Predictions of a model fitted to DFT (not calculations):

| Compound | Space group | Method | Result |
|---|---|---|---|
| Y₇Co₃Si₆Ag₃Rh₄ | P2₁/m | ML-DFT (r2SCAN) | Drude plasma frequency 2.05 eV |
| Zr₂GaAl₃ | R-3m | ML-DFT (r2SCAN) | Drude plasma frequency 2.30 eV |
| BaYSc₄Te₈ | P2/m | ML-DFT (r2SCAN) | r2SCAN plasma frequency 1.96 eV |
| Ti₄AuAlC₂ | P-6m2 | ML-DFT (r2SCAN) | Drude plasma frequency 3.41 eV |
| Sc6Fe3Si4Ni2Rh15 | R3m | ML-DFT (r2SCAN) | Drude plasma frequency 2.36 eV |
| MgOAl | Pnma | ML-DFT (r2SCAN) | Drude plasma frequency 4.41 eV |
| Hf₆Zr₂TaTi₃Nb₆N₁₈ | P-42m | ML-DFT (r2SCAN) | Drude plasma frequency 5.83 eV |
| SrCa₃Mg | Pm-3m | ML-DFT (r2SCAN) | Drude plasma frequency 3.49 eV |
| YZnAs | I4₁md | ML-DFT (r2SCAN) | Drude plasma frequency 1.60 eV |
| KTh6Cu6Rh2 | Cmcm | ML-DFT (r2SCAN) | Drude plasma frequency 2.47 eV |
| Mg₄Ag₃Tl | P4/mmm | ML-DFT (r2SCAN) | Drude plasma frequency 7.37 eV |
| RhCuGa6 | Cmmm | ML-DFT (r2SCAN) | Drude plasma frequency 5.64 eV |
| Ni₅Ta₁₁O₃₂ | Cmmm | ML-DFT (r2SCAN) | Drude plasma frequency 0.87 eV |
| V3Mn4Al | Pmmm | ML-DFT (r2SCAN) | Drude plasma frequency 3.74 eV |
| SrPd₂B | Ima2 | ML-DFT (r2SCAN) | Drude plasma frequency 3.18 eV |
| La₂Ti₆Nb₁₅Zn₁₂In₅ | Pmmm | ML-DFT (r2SCAN) | Drude plasma frequency 2.33 eV |
| Sc4AuCd3 | P4/mmm | ML-DFT (r2SCAN) | Drude plasma frequency 4.01 eV |
| In₃MoPt₄ | P4/mmm | ML-DFT (r2SCAN) | Drude plasma frequency 4.93 eV |
| Ba4Ga3CuSn7 | P-3m1 | ML-DFT (r2SCAN) | Drude plasma frequency 2.85 eV |
| Hf₄Mn₃Cu | P4/mmm | ML-DFT (r2SCAN) | Drude plasma frequency 3.54 eV |
| Cu₃Cd | C2/c | ML-DFT (r2SCAN) | Drude plasma frequency 8.18 eV |
| Mn2Cu5Pt | Pbam | ML-DFT (r2SCAN) | Drude plasma frequency 4.97 eV |
| Co₃Pt₇ | C2/m | ML-r²SCAN+rVV10 | Drude plasma frequency 4.81 eV |
| Y₂ScIrAl₃Ge₂ | Amm2 | ML-DFT (r2SCAN) | Drude plasma frequency 2.69 eV |
| Ca₈IrPdAu₂ | P2/m | ML-DFT (r2SCAN) | Drude plasma frequency 2.66 eV |
| SrY2Au2 | P4/mbm | ML-DFT (r2SCAN) | Drude plasma frequency 2.83 eV |
| HfZr2Au | P4mm | ML-DFT (r2SCAN) | Drude plasma frequency 3.72 eV |
| Nb₂Ga₃ | P4/m | ML-DFT (r2SCAN) | Drude plasma frequency 3.58 eV |
| CaIr₃Ge₇ | R-3c | ML-DFT (r2SCAN) | Drude plasma frequency 2.41 eV |
| Rh2SnAs | I4/m | ML-DFT (r2SCAN) | Drude plasma frequency 3.20 eV |
| La₂InGa₃Al₄ | Immm | ML-DFT (r2SCAN) | Drude plasma frequency 4.32 eV |
| Ga₆YAl | P2₁/m | ML-DFT (r2SCAN) | Drude plasma frequency 5.67 eV |